Estimated by a model fitted to DFT

monoclinic HfO2, Fe at an interstitial site next to substitutional Mg on the Hf site
functional: estimated HSE06
binding energy when E_F lies at the conduction band's bottom: 0.17 eV

θ-Al2O3, Mo_Al substitution next to substitutional Y on the Al sublattice
functional: surrogate HSE06
binding energy (positive if they attract) (Mo_Al(+1) + Y_Al(0) → Mo_Al–Y_Al(+1)): 0.1 eV